Approximate values from a learned model for materials that may not exist

Calculations on Y(0001)/LaAlO3(10−14) with ML-r2SCAN+rVV10 with HSE06 band edges yield an n-SBH of 0.8 eV.

Calculations on HfTiZn3 (Cmcm, No. 63) with ML-r2SCAN meta-GGA yield a formation energy of -0.2 eV/atom.

Calculations on EuVO4 (P2/c) with ML-r2SCAN and HSE06 yield an electronic dielectric constant of 4.9.

Calculations on In0.4375Ga0.5625As0.0625P0.9375/In0.5Al0.5As0.6875Sb0.3125 on GaAs(001) with ML-HSE06+SOC (remark: this method failed a lab check) yield a conduction band offset of In0.5Al0.5As0.6875Sb0.3125 with respect to In0.4375Ga0.5625As0.0625P0.9375 of -0.1 eV.

With ML-r2SCAN meta-GGA, we obtain for the TiPdGe–Ga2AsP(110) interface an interface energy per unit area of 0.8 J/m2.

With ML-r2SCAN+rVV10 with HSE06 band edges, we obtain for tetragonal AgLaOS(102) covered by tetragonal RuO2(100) (remark: this method failed a lab check) an n-SBH of 1.6 eV.

Calculations on the CoGa3–SiGe(110) interface with ML-r2SCAN with HSE06 band edges (remark: this method failed a lab check) yield an n-SBH of 0.7 eV.

With ML-r2SCAN meta-GGA, we obtain for Cu18La10Mg5Zn3 (Pm-3n, No. 223) a plasma energy ħω_p of 2.7 eV.

With ML-r2SCAN+rVV10, we obtain for Co2CrO6Se (C2/m, No. 12) a formation energy of -1.3 eV/atom.

Calculations on the F_O defect in ferroelectric orthorhombic zirconium oxide with an ML model of the study of a defect (r2SCAN, against HSE06's band edges, with one trapped carrier's self-interaction removed) (remark: further charges may be stable) yield a defect formation enthalpy at mid-gap EF under the growth conditions most favourable to the defect of -1.6 eV.

Calculations on the interface of GaAs1−xPx (x = 0.4375) with InxAl1−xP (x = 0.25), (001) orientation, at the in-plane lattice constant of GaAs with ML-HSE06+SOC (remark: this method failed a lab check) yield a valence band offset of GaAs0.5625P0.4375 with respect to In0.25Al0.75P of 0.7 eV.

Calculations on the neutral V_O defect in TmAG garnet (O-rich regime) with ML-r2SCAN meta-GGA yield a formation energy E_f of 7.0 eV.